BeMoO4 (P-1) by ML-r²SCAN, quasi-harmonic to first order => direction-averaged linear expansion coefficient α$_{L}$(300 K) computed with the r2SCAN functional 9.0 ppm/°C
rhombohedral CoGa$_{3}$O$_{6}$ (R32) by ML-r²SCAN, quasi-harmonic to first order => direction-averaged linear expansion coefficient α$_{L}$(300 K) computed with the r2SCAN functional 6.3 ppm/°C
orthorhombic C$_{4}$H$_{8}$BrNO$_{2}$ (P2$_{1}$2$_{1}$2$_{1}$) by ML-r²SCAN, quasi-harmonic to first order => direction-averaged linear expansion coefficient α$_{L}$(300 K) computed with the r2SCAN functional 25.0 ppm/°C
orthorhombic HgNb$_{2}$O$_{6}$ (Pbcn) by ML-r²SCAN => mean linear CTE at 300 K 7.1 ppm/°C
triclinic NaCaP$_{3}$O$_{9}$ (P$\bar{1}$) by ML-r²SCAN, quasi-harmonic to first order => direction-averaged linear expansion coefficient α$_{L}$(300 K) computed with the r2SCAN functional 12.8 ppm/°C
hexagonal Ta$_{2}$Ga$_{2}$C (P6$_{3}$/mmc) by ML-r²SCAN => mean linear CTE at 300 K 7.4 ppm/°C
tetragonal SrPd$_{2}$P$_{2}$ (I4/mmm) by ML-r²SCAN => mean linear CTE at 300 K 17.7 ppm/°C
hexagonal tungsten carbide (P$\bar{6}$m2) by ML-r²SCAN => mean linear CTE at 300 K 3.6 ppm/°C